ML estimates for materials that may not exist

Crystal, Symmetry, System, Functional, Remark, Result
bismuth gallium oxide Bi₃GaO₆, Ia-3, Au_Bi, ML-HSE06, further charges may be stable, trap level Et − Ev (+/0) 0.68 eV
amorphous Ta31Ga24Se45, -, -, ML-r2SCAN+rVV10, a learned potential made the glass, dens. 8.19 g/cc
Fm-3m Au(111) on I4/mmm ZrAl3(001), -, -, ML-r2SCAN+rVV10, this method failed a lab check, work of separation W_sep 3.25 J/m^2
calcium strontium oxide CaSr₅O₆, C2/m, -, ML-r2SCAN, -, estimated band gap 3.83 eV
strontium zirconium iridium silicide Sr₂ZrIr₅Si₂, P4/mbm, "V_Zr⁰, Zr-rich conditions", ML-r2SCAN, -, formation energy E_f 3.82 eV
L21 Pd₂ZrIn, -, -, ML-r2SCAN, -, estimated band gap 0.00 eV
calcium cobalt boride CaCo₄B₄, P4₂/n, -, ML-r2SCAN, -, ΔHf -0.32 eV per atom
ScCo/Si(110), -, -, ML-r2SCAN with HSE06 band edges, this method failed a lab check, Ec − EF at the interface 0.28 eV